Estimates for ideal, clean interfaces

Pb(001) coating on BeAl2O4(100) | estimated r²SCAN+rVV10 (remark: this method failed a lab check: a work of adhesion's change between two substrates) | W_sep: 0.92 J m-2
SnSb2Te4(0001) on Mg2Sn(111) | estimated r²SCAN+rVV10 | W_sep: 0.53 J m-2
SrNbO3(010) on GaP(110) | estimated r²SCAN+rVV10 (remark: this method failed a lab check: work of separation) | W_sep: 1.22 J m-2
Fm-3m Ir(100) on I4/mmm TiAl3(001) | estimated r²SCAN+rVV10 | W_sep: 6.25 J m-2
KBr(100) on Mg2Si(110) | estimated r²SCAN+rVV10 | W_sep: 0.3 J m-2
Fm-3m Co2FeAl(100) on R-3c Zr3O(10-11) | estimated r²SCAN+rVV10 | W_sep: 4.17 J m-2
ZnO2H2(001) on Ba2ZrS4(001) | estimated r²SCAN+rVV10 | W_sep: 1.29 J m-2
Cmcm FeAl6(001) on R-3m KLaO2(0001) | estimated r²SCAN+rVV10 (remark: this method failed a lab check: work of separation) | W_sep: 0.37 J m-2
HoTl(110) on RbNdO2(0001) | estimated r²SCAN+rVV10 (remark: this method failed a lab check: work of separation) | W_sep: 0.43 J m-2
CuAl(001) on BaH2(100) | estimated r²SCAN+rVV10 (remark: this method failed a lab check: work of separation) | W_sep: 1.45 J m-2
Ti5Se4(100) on Sr2PdO3(001) | estimated r²SCAN+rVV10 (remark: this method failed a lab check: work of separation) | W_sep: 0.27 J m-2
P-3m1 HfS2(0001) on Cmc21 Ag2GeS3(100) | estimated r²SCAN+rVV10 | W_sep: 0.26 J m-2
Ti(0001) on HfB12(111) | estimated r²SCAN+rVV10 | W_sep: 8.65 J m-2
Pm-3m TaIr3(111) on P4mm BaTiO3(100) | estimated r²SCAN+rVV10 (remark: this method failed a lab check: work of separation) | W_sep: 2.09 J m-2
Pt3Ge(101) on ZrRh3(110) | estimated r²SCAN+rVV10 | W_sep: 4.17 J m-2
Sr(001) coating on Ni2Si(210) | estimated r²SCAN+rVV10 (remark: this method has passed no lab check, and failed one on pairs that react) | W_sep: 1.87 J m-2